Machine-learning estimates for real and hypothetical materials (not first-principles results)

Co2Ni (space group Pnma) by ML-r²SCAN → E_coh 4.71 eV per atom
Cs4K7ReTeO12 (space group C2/m) by ML-r²SCAN → E_coh 3.76 eV per atom
HfNbCTl (space group #22) by ML-r²SCAN → E_coh 6.12 eV per atom
Ba2Ru2GaGe4 (space group #115) by ML-r²SCAN → E_coh 4.31 eV per atom
CuInHfSe4 (space group #9) by ML-r²SCAN → E_coh 4.18 eV per atom
Cs2SbMg2Te4 (space group #2) by ML-r2SCAN+rVV10 → E_coh 2.98 eV per atom
Ca3Ni2Ge3 (space group #63) by ML-r²SCAN → E_coh 3.97 eV per atom
ordered BaSr0.75Ca0.25Be3O5 (space group #35) by ML-r²SCAN → E_coh 6.00 eV per atom
Na4YPu3S8 (space group Pn-3m) by ML-r²SCAN → E_coh 4.55 eV per atom
Sr2MnGa9Rh (space group #44) by ML-r²SCAN → E_coh 3.33 eV per atom
Ca3Ag4Al4 (space group Fd-3m) by ML-r²SCAN → E_coh 3.21 eV per atom
Ba3CaGeN4 (space group #14) by ML-r²SCAN → E_coh 4.23 eV per atom
ordered Sr0.5Ca0.5ZnBi4O12 (space group #7) by ML-r2SCAN+rVV10 → E_coh 3.99 eV per atom
BaSrGeTeSe3 (space group #1) by ML-r2SCAN+rVV10 → E_coh 4.14 eV per atom
La2MgGe2 (space group #127) by ML-r²SCAN → E_coh 4.35 eV per atom
Nb3W13 (space group #83) by ML-r²SCAN → E_coh 7.73 eV per atom
Hf3UZn3Ge2Ru3 (space group #162) by ML-r²SCAN → E_coh 5.09 eV per atom
BiSnSbO6 (space group #5) by ML-r2SCAN+rVV10 → E_coh 4.55 eV per atom
Pt3P (space group #182) by ML-r²SCAN → E_coh 5.41 eV per atom
Co2NiAl3 (space group #123) by ML-r²SCAN → E_coh 4.75 eV per atom
NpCuAlS3 (space group #11) by ML-r²SCAN → E_coh 4.73 eV per atom
Mg2Mn3Cu5Pd2Pt3 (space group C2) by ML-r²SCAN → E_coh 4.27 eV per atom
YbInO3 (space group #62) by ML-r²SCAN → E_coh 5.30 eV per atom
Ba2Pd9In (space group #123) by ML-r²SCAN → E_coh 4.00 eV per atom
Nd9Ga15Si2O40 (space group #2) by ML-r²SCAN → E_coh 5.85 eV per atom
Hf2Pt(CN)4Br2 (space group #14) by ML-r²SCAN → E_coh 6.18 eV per atom
AcPaN2Te (space group #107) by ML-r²SCAN → E_coh 6.27 eV per atom
LiMg2CuH2C2 (space group #2) by ML-r2SCAN+rVV10 → E_coh 3.82 eV per atom
Ba4Hf3O10 (space group #139) by ML-r²SCAN → E_coh 6.88 eV per atom
Fe2NiSn3 (space group #107) by ML-r²SCAN → E_coh 3.85 eV per atom
CsYb2O6 (space group P42/mnm) by ML-r²SCAN → E_coh 4.52 eV per atom
MgGaAlS4 (space group #1) by ML-r²SCAN → E_coh 4.10 eV per atom